Estimates, from a fitted model

For each compound: ML-estimated elastic constant C44 [GPa]; ML-estimated total thermal conductivity [W/(m K)]; ML-estimated highest phonon frequency [cm⁻¹]
AgBiBr10CCs2, 5.9 0.247 491
CHoN2Ni2, 62 13.1 1185
Cs0.96Rb0.04, 1.37 18.7 141
fluorine (F), 1.66 2.33 1108
Zr0.1Si0.9O2, 53 4.84 1187
molybdenum monocarbide (MoC), 246 130 591
Eu3La2Pt9S15, 34.6 1.76 362
hexagonal Mn3.23Sn0.77 (P6_3/mmc), 57 4.93 245
AlCo3, 102 45.9 333
TlAs, 27.5 3.90 175
Cd2I7Rb3, 4.98 0.359 156
F6K2Ru, 17.2 1.60 603
hexagonal Co0.95As0.05 (P6_3/mmc), 85 40.3 297
MnPdZn, 57 32.9 218
InPdPt3, 80 36.5 195
Dy2O7Zr2, 92 1.94 780